Estimates for ideal, clean interfaces

Q: What does surrogate r2SCAN+rVV10 give for Ni2B(101) grown on SrTe(100) (remark: this method failed a lab check: work of separation)?
A: The interface separation energy is 1.25 J/m^2.

Q: What does surrogate r2SCAN+rVV10 give for Ta5Si3(101) grown on SrAg5(11-21)?
A: The interface separation energy is 2.74 J/m^2.

Task: estimate the surrogate r2SCAN+rVV10 result for NbB2(10-11) grown on c-BN(111)A (remark: this method failed a lab check: work of separation).
Answer: interface separation energy 2.63 J/m^2

Q: What does surrogate r2SCAN+rVV10 give for Ni3Si(111) grown on ZrH2(112)?
A: The interface separation energy is 2.82 J/m^2.

Task: estimate the surrogate r2SCAN+rVV10 result for Pt2Si(112) grown on LiH(100) (remark: this method failed a lab check: work of separation).
Answer: interface separation energy 1.22 J/m^2

Q: What does surrogate r2SCAN+rVV10 give for TiSi2(001) (Cmcm) grown on Li2CN2(100) (remark: this method failed a lab check: work of separation)?
A: The interface separation energy is 0.44 J/m^2.

Q: What does surrogate r2SCAN+rVV10 give for Ta5B6(010) grown on Ni2Si(100)?
A: The interface separation energy is 5.19 J/m^2.

Task: estimate the surrogate r2SCAN+rVV10 result for Ni3P(110) grown on SrHCl(001) (remark: this method failed a lab check: work of separation).
Answer: interface separation energy 0.45 J/m^2

Task: estimate the surrogate r2SCAN+rVV10 result for RuO2(110) grown on GaS(0001) (remark: this method failed a lab check: work of separation).
Answer: interface separation energy 0.36 J/m^2

Task: estimate the surrogate r2SCAN+rVV10 result for YCu5(10-10) grown on Ni3C(11-23).
Answer: interface separation energy 3.79 J/m^2

Task: estimate the surrogate r2SCAN+rVV10 result for YAg(111) grown on NdZn(100).
Answer: interface separation energy 2.36 J/m^2

Task: estimate the surrogate r2SCAN+rVV10 result for Ti(10-11) grown on FePt(001).
Answer: interface separation energy 6.28 J/m^2